Output of a DFT surrogate for materials that may not exist (not first-principles results).

Within ML-r2SCAN meta-GGA, gold(I) sulfide (space group Cmcm, #63) is found to have a m$_e$* of 0.3 m_e.
In$_7$Te$_{10}$ (space group R32, #155) was studied in ML-r²SCAN+rVV10, without spin-orbit coupling, over all directions, where its m$_e$* equals 0.8 m_e.
HfZn$_2$O$_4$ (space group P4$_2$/mbc, #135) was studied in ML-r²SCAN+rVV10, without spin-orbit coupling, over all directions, where its m$_e$* equals 0.4 m_e.
Within ML-r²SCAN+U, Mn$_2$SbO$_2$(PO$_4$) (space group Pnma, #62) is found to have a m$_e$* of 0.8 m_e.
Within ML-r2SCAN meta-GGA, LaGdUO$_6$ (space group P2$_1$2$_1$2$_1$, #19) is found to have a m$_e$* of 28 m_e.
KGeTaO$_5$ (space group P$\bar{1}$, #2) was studied in ML-r2SCAN meta-GGA, where its m$_e$* equals 1.0 m_e.
Al$_2$Si$_2$O$_7$ (space group P$\bar{3}$1m, #162) was studied in ML-r2SCAN meta-GGA, where its m$_e$* equals 0.5 m_e.
CsTlBeBr$_4$ (space group P2$_1$/m, #11) was studied in ML-r²SCAN+rVV10, where its m$_e$* equals 0.8 m_e.